Surrogate-model predictions

We ran ML-estimated r2SCAN+rVV10 on P-3m1 Ag2F(10-10) on I41/amd NbBO4(100) (remark: this method failed a lab check: work of separation) and found that its separation work is 1.82 J m-2.
We ran ML-estimated r2SCAN+rVV10 on Fm-3m Yb(111) on Fm-3m NaF(100) (remark: this method failed a lab check: work of separation) and found that its separation work is 0.4 J m-2.
We ran ML-estimated r2SCAN+rVV10 on cubic ScPt3(111) grown on silica(101) [P41212] (remark: this method failed a lab check: work of separation) and found that its separation work is 2.54 J m-2.
When cubic lanthanum monosulfide (100) grown on cubic cadmium telluride (100) is calculated with ML-estimated r2SCAN+rVV10 (remark: this method failed a lab check: work of separation), the separation work is 0.88 J m-2.
When P4/mbm Nb3B2(100) on Pm-3m CsCl(110) is calculated with ML-estimated r2SCAN+rVV10 (remark: this method failed a lab check: work of separation), the separation work is 0.67 J m-2.
When orthorhombic molybdenum diphosphide (111) grown on orthorhombic hafnium pentatelluride (010) is calculated with ML-estimated r2SCAN+rVV10, the separation work is 0.52 J m-2.
When cubic ZrMo2(100) grown on silica(001) [P43212] is calculated with ML-estimated r2SCAN+rVV10 (remark: this method failed a lab check: work of separation), the separation work is 3.39 J m-2.
We ran ML-estimated r2SCAN+rVV10 on orthorhombic ruthenium diboride (100) grown on orthorhombic dicobalt silicide (001) and found that its separation work is 4.05 J m-2.